Estimates, from a fitted model

For each compound: ML-estimated Young's modulus [GPa]; ML-estimated enthalpy of formation [eV/atom]; ML-estimated mean atomic volume [Å^3]
trigonal Mn2.98Y0.02P1.5Co0.5 [No. 164], 191 -0.53 12.5
LiCN9H7, 20.4 -0.04 9.7
Sr(LiO)2, 133 -2.45 12.1
zinc titanium nitride, 174 -1.03 11.9
Ce0.94Ca0.06, 30.2 -0.06 34
Ti3Si, 185 -0.52 15.9
LuMn2, 134 -0.15 16.8
CaNbBi2, 71 -0.49 27
FVTaNiZrC5, 274 -0.68 10.6
NaSr2ReN4, 87 -0.85 16.4
orthorhombic YMg3 [No. 63], 64 -0.14 25
Cl6O, 9.3 -0.21 27
Sc2Ti3O9, 222 -3.51 11.5
Cs3BaH13F2, 16.2 -0.74 17.9
V2S0.4O4.6, 91 -2.31 12.6
HfGe1.89Ga0.11, 182 -0.56 17.7
K2O7Sc2, 98 -2.27 13.8
Cs2CuGe3 [Pnnm], 27.0 -0.24 34
ErFe9B6, 293 -0.33 10.0
Ti0.89Hf0.11N, 453 -1.81 9.9
BaHoTlO3, 92 -2.76 18.5
HoVFe11, 187 -0.04 13.2
Ti3Al0.6Ga0.4GeN, 255 -1.09 13.7
V2.49Mo0.51Si, 295 -0.50 13.4